Estimates for ideal, clean interfaces

Crystal & Functional & Remark & Result \\
\hline
Fm-3m MgS(100) on top of Amm2 BaTiO$_3$(100) & ML-estimated r²SCAN+rVV10 & - & interface separation energy 0.64 J/m2 \\
Cd(0001) on a LaPO$_4$(001) substrate & ML-estimated r²SCAN+rVV10 & this method failed a lab check: a work of adhesion's change between two substrates & work of interfacial separation per unit area 0.43 J/m2 \\
I4/mcm Zr$_2$Si(001) on top of Pm-3m NbO(100) & ML-estimated r²SCAN+rVV10 & - & interface separation energy 4.3 J/m2 \\
Fm-3m Cu(111) on top of R-3m AgScO$_2$(0001) & ML-estimated r²SCAN+rVV10 & this method failed a lab check: work of separation & interface separation energy 1.93 J/m2 \\
I41/amd Sn(101) on I4/mmm Rb2CaH4(001) & ML-estimated r²SCAN+rVV10 & this method failed a lab check: work of separation & interface separation energy 0.41 J/m2 \\
Fm-3m Rb2O(111) on P63/mmc InSe(0001) & ML-estimated r²SCAN+rVV10 & - & interface separation energy 0.32 J/m2 \\
Pnnm Pd$_2$B(110) on top of I4/mmm TiH$_2$(112) & ML-estimated r²SCAN+rVV10 & - & interface separation energy 2.41 J/m2 \\
F-43m BeS(110) on top of F-43m InAs(110) & ML-estimated r²SCAN+rVV10 & - & interface separation energy 0.28 J/m2 \\
I4/mmm TiAl$_3$(112) on top of P6$_3$/mmc La(0001) & ML-estimated r²SCAN+rVV10 & - & interface separation energy 2.17 J/m2 \\
Pcca BiGaO$_3$(001) on top of R-3m Bi$_2$Te$_3$(0001) & ML-estimated r²SCAN+rVV10 & - & interface separation energy 0.29 J/m2 \\
Im-3m Ir$_3$Ge$_7$(100) on top of F-43m CuI(100) & ML-estimated r²SCAN+rVV10 & this method failed a lab check: work of separation & interface separation energy 1 J/m2 \\
Imm2 Cu$_2$GeTe$_3$(121) on top of Fdd2 PtF$_4$(010) & ML-estimated r²SCAN+rVV10 & this method failed a lab check: work of separation & interface separation energy 1.7 J/m2 \\